A fitted model's guesses for possibly hypothetical materials:

Crystal; Space group; Case; Theory; Remark; Result
Ba6Ca2Ag6Pt3Au2; C2/m, no. 12; -; ML-r2SCAN; -; modulus of rigidity (G) 16.0 GPa
VFe2Te3 bilayer; -; -; ML-r2SCAN+rVV10; this method failed a lab check; separation work 0.329 J/m²
SrI2Cl4; Imma, no. 74; -; ML-HSEsol; -; ΔEf -1.22 eV atom⁻¹
Cs3Na3Be2H10; I4/mcm, no. 140; -; ML-r2SCAN; -; me* 0.71 m_e
Ta2Ag3Au2; Cmmm, no. 65; -; ML-r2SCAN; -; unscreened plasma frequency 5.22 eV
Na3CuO2; P42/mnm; -; ML-r2SCAN; -; bulk elastic modulus 48.4 GPa
Tm(OH)2I; P21/m, no. 11; (100) facet, from the bulk band edges; ML-r2SCAN+rVV10; 4f levels left out; VBM depth below vacuum 5.91 eV
Na3VO4; Imma; (121) surface; ML-r2SCAN; -; VBM depth below vacuum 5.19 eV
Sr2SnBi2; Immm, no. 71; (001) facet; ML-r2SCAN; -; WF 2.73 eV
CaMoO4(001) on top of AlN(10-10); -; -; ML-r2SCAN+rVV10; this method failed a lab check; interface separation energy 1.62 J/m²
a-SiO2/a-HfO2 (Zr oxide layer, 3.6×10¹⁴ cations cm⁻²); -; -; ML-r2SCAN; "a learned potential made the glass; this method failed a lab check; the HfO2 is largely crystalline"; threshold-voltage change (ΔVTH) -0.091 V
ZrH2(112) on top of RuO2(110); -; -; ML-r2SCAN+rVV10; this method failed a lab check; interface separation energy 3.80 J/m²
Cr2Ag6BiF18; C2/m, no. 12; -; ML-r2SCAN; -; modulus of rigidity (G) 14.4 GPa
Nb2Co3Ni3; Pmmm, no. 47; -; ML-r2SCAN; -; unscreened plasma frequency 3.08 eV
interface between HfCu and a-HfO2; -; -; ML-r2SCAN; a learned potential made the glass; ideal work of separation with unrelaxed surfaces 3.41 J/m²
CsYCdCl6; P312, no. 149; -; ML-r2SCAN+rVV10; without LO-TO splitting; maximum zone-center phonon frequency (no LO-TO splitting) 274 cm-1
RbCaGaF6; Imma, no. 74; -; ML-r2SCAN; -; modulus of rigidity (G) 27.7 GPa
glassy Ta0.7B0.23Ti0.07O2.23; -; -; ML-r2SCAN+rVV10; a learned potential made the glass; density ρ 6.34 g/cc
Pt2Sn3 on AlGaN2(10-10); -; -; ML-r2SCAN with HSE06 band edges; this method failed a lab check; electron barrier height 2.13 eV
amorphous Sr38Y30Mg18La14 oxide; -; -; ML-r2SCAN+rVV10; a learned potential made the glass; E 76 GPa
Ag24Ti3Mo4TcSe32; I-42m, no. 121; -; ML-HSE06; -; estimated electronic band gap 0.44 eV
LaSF(001) on top of Sm2O2S(0001); -; -; ML-r2SCAN+rVV10; this method failed a lab check; interface separation energy 1.01 J/m²
Rb3Mg3Cd3SbO10; P1, no. 1; Al_Mg defect; ML-DD-RSH-CAM; further charges may be stable; trap level Et − Ev (1+/0) 4.80 eV
Fm-3m HoAs(100) on P63mc ZnS(0001)A [4H polytype]; -; -; ML-r2SCAN+rVV10; this method failed a lab check; interface separation energy 0.91 J/m²
ordered Cd0.5Zn0.5O; Cm, no. 8; Pd_Cd defect; ML-HSE06; further charges may be stable; trap level Et − Ev (0/1−) 1.65 eV
La2Ni3/6H-SiC(000-1); -; -; ML-r2SCAN with HSE06 band edges; this method failed a lab check; electron barrier height 1.29 eV
lutetium pyrogermanate (Lu2Ge2O7); Fd-3m, no. 227; H_i defect; an ML model of the study of a defect (r2SCAN, against HSE06's band edges); further charges may be stable; defect formation energy for a midgap Fermi level, minimized over the allowed atomic chemical potentials 1.10 eV
In0.3125Ga0.6875As0.4375P0.5625/AlP0.6875Sb0.3125 on GaAs(001); -; -; ML-HSE06 + spin-orbit coupling; this method failed a lab check; conduction band offset ΔEc (positive if lower in In0.3125Ga0.6875As0.4375P0.5625) -0.08 eV
Mo4PdInN2; P2/m, no. 10; v_Pd⁰ defect, Pd-rich conditions; ML-r2SCAN; -; ΔEf 1.31 eV
a-Si0.9Hf0.1O2/MoS2 monolayer interface; -; -; ML-r2SCAN with hybrid band edges; "a learned potential made the glass; this method failed a lab check"; conduction band offset (Si0.9Hf0.1O2 relative to MoS2) 3.13 eV
interface of Ga0.5In0.5P with Ga0.3125Al0.6875As, strained to GaAs (001); -; -; ML-HSE06 + spin-orbit coupling; this method failed a lab check; valence band offset ΔEv (positive if lower in Al0.6875Ga0.3125As) -0.10 eV
CuBS2(101)/K3Sb(10-10) heterointerface; -; -; ML-r2SCAN+rVV10 with HSE06 band edges; -; valence band offset ΔEv (positive if lower in K3Sb) -1.18 eV